The following values are all machine-learning estimates of the named functional's results, rather than calculations or measurements. Some random noise has been added.

We report the estimated HSE06 overall binding energy for a vacancy whose nearest neighbours include two Se and two Ga in silicon (remark: all defects neutral) as about 8.0 eV.
The entry for the vacancy-dopant cluster Be4V in Ge after capturing one Cl atom in an interstitial position records the estimated HSE06 sequential binding energy (energy with which the preformed neutral cluster holds one further neutral interstitial) as 5.6 eV.
Question: For an extra Pt atom between lattice sites in the first coordination shell of the Zr interstitial in silicon, what is the neutral-pair binding energy in estimated HSE06? Answer: 1.4 eV.
Within estimated HSE06, the binding energy (cost of moving the two defects far apart, all species neutral) for Pd at an interstitial site and interstitial Au on neighbouring sites in germanium comes to about 1.35 eV.
For a defect pair in SiGe, ordered as zinc blende (the real alloy is random) with substitutional Se on the Ge site next to O occupying one Ge site, the defect binding energy (pair and separate parts all uncharged, positive means bound) expected from estimated HSE06 is about 1.7 eV.
For substitutional Sn on the Si site and one S atom in place of a host Ge atom in adjacent positions in the SiGe, ordered as zinc blende (the real alloy is random) lattice, the pair binding energy (neutral charge states, negative if unbound) at the estimated HSE06 level of theory is 0.67 eV.
We consider the 1NN complex of an extra N atom between lattice sites with the Fe interstitial in Si (Fd-3m), for which the estimated HSE06 defect-pair binding energy (all species neutral, positive for attraction) is 1.30 eV.
For silicon containing the Ag interstitial attached to the vacancy-dopant cluster AlV, the interstitial trapping energy (energy before capture minus energy after, neutral charge states throughout) at the estimated HSE06 level of theory is 3.7 eV.
